Surrogate-model predictions

[ML-predicted HSE06] monoclinic HfO2 (P21/c), Li on Hf's site next to interstitial N: fixed-charge binding energy for Li_Hf(-3) + N_i(+2) → Li_Hf–N_i(-1) = 3.16 eV